Estimates, from a fitted model

compound | ML-estimated total thermal conductivity [W/(m K)]
Ga8O17 (space group P1, triclinic) is 10.9
Hg3Ge2Te6 is 0.54
Sr2As2S3O2 is 1.33
Ca3.35Pr0.6204Tm0.0396Bi3 is 0.94
NdB12Os4 is 20.6
Mn0.97Ni0.0188Cu0.0012Mg0.005CO3 (space group R-3c, rhombohedral) is 4.30
CuCo0.5Ge1.5S4 (space group Fd-3m, cubic) is 1.23
SN2 is 6.7